Learned estimates of DFT results for materials that may not exist (not calculations):

monoclinic GeO4Ta (10-1) (C2/m, monoclinic)
functional: ML-r2SCAN+rVV10
ionization energy: 6.57 eV

monoclinic AlInO8P2 (001) (C2/m, monoclinic)
functional: ML-r2SCAN
ionization energy: 6.73 eV

monoclinic CdSe22Y14 (001) (P2_1/m, monoclinic)
functional: ML-r2SCAN
ionization energy: 5.81 eV

rhombohedral In4P4SeZn (11-20) (R3m, rhombohedral)
functional: ML-r2SCAN
ionization energy: 5.44 eV

monoclinic AuCs2O4P (010) (Cc, monoclinic)
functional: ML-r2SCAN
ionization energy: 4.00 eV

rhombohedral InSbSnTe (0001) (R3m, rhombohedral)
functional: ML-r2SCAN+rVV10
ionization energy: 4.89 eV

cubic Lu3O6Ti (111) (Ia-3, cubic)
functional: ML-r2SCAN+rVV10
ionization energy: 3.07 eV

monoclinic CoN2Sc (10-1) (P2_1, monoclinic)
functional: ML-r2SCAN+rVV10
ionization energy: 3.96 eV

Li3SbNb2O6F6 (Pc), (010) surface
functional: ML-r2SCAN
ionization energy: 7.82 eV

Ga16RhSn7O32 (Cm), (110) surface
functional: ML-r2SCAN+U
ionization energy: 5.27 eV

SrCaSn (Pnma), (101) surface
functional: ML-r2SCAN+rVV10
ionization energy: 2.96 eV

ZnZrN2 (P21), (10-1) surface
functional: ML-r2SCAN+rVV10
ionization energy: 4.47 eV

K2O2 (P63/mmc), (10-10) surface
functional: ML-r2SCAN+rVV10
ionization energy: 1.88 eV

tetragonal H4K2Ni (103) (I4/mmm, tetragonal)
functional: ML-r2SCAN
ionization energy: 3.08 eV

orthorhombic Mg3PoSe2 (130) (Immm, orthorhombic)
functional: ML-r2SCAN+rVV10
ionization energy: 4.71 eV

CaZnIrO5 (C2/c), (10-1) surface
functional: ML-r2SCAN
ionization energy: 5.87 eV

cubic Lu3O6Sm (111) (Ia-3, cubic)
functional: ML-r2SCAN
remark: 4f levels left out
ionization energy: 5.56 eV

tetragonal Se4SiTl2Zn (110) (I-42m, tetragonal)
functional: ML-r2SCAN
ionization energy: 4.63 eV

tetragonal FeInS4Zn (100) (I-4, tetragonal)
functional: ML-r2SCAN+rVV10
ionization energy: 6.39 eV

triclinic C16H13N3S (001) (P-1, triclinic)
functional: ML-r2SCAN+rVV10
ionization energy: 5.06 eV

Zn4V2O9 (P21/m), (001) surface
functional: ML-r2SCAN+U
ionization energy: 7.04 eV

tetragonal BeO2Zn (112) (P-4m2, tetragonal)
functional: ML-r2SCAN
ionization energy: 6.46 eV

Sr2YMnO5 (C2/m), (201) surface
functional: ML-r2SCAN+U
ionization energy: 3.61 eV

monoclinic LaO9Sb3 (20-1) (C2/m, monoclinic)
functional: ML-r2SCAN
ionization energy: 6.94 eV